Estimates, from a fitted model

# ML-estimated formation enthalpy per atom [eV per atom]; ML-estimated microhardness [HV]
Pt4Mo3 is -0.30, 562
LaIn is -0.59, 128
Co0.4Mn0.6S0.89 is -0.77, 303
NaFeH2CO5 is -1.54, 338
EuHRuBr4 is -1.25, 121
Ir3C2F14 is -1.55, 246
NaSiNO is -1.97, 774
LaSeI is -2.06, 150
MoH2SeO5 (C2/c) is -1.30, 235
Zn0.97Cd0.03S0.89 is -1.04, 202
Rb2MgH4 is -0.34, 166
Sr3O4 is -2.72, 461
Pr2Hf3O9 is -3.86, 1174
InGa4FeSb6 is -0.17, 387
AlV2 is -0.19, 445
Ag3S4Sb is -0.17, 120
Nd(ClS)3 is -1.35, 113
Ca3Sn2O7 is -2.73, 783
Rb3Sb5Te14 is -0.32, 75
Ta5Rh3 is -0.36, 790
CsReBiPO8 is -1.97, 358
TmSr2H19B4 is -0.39, 222
CsSbO3 is -1.84, 277
Ge2CN4 (Fd-3m) is 0.00, 959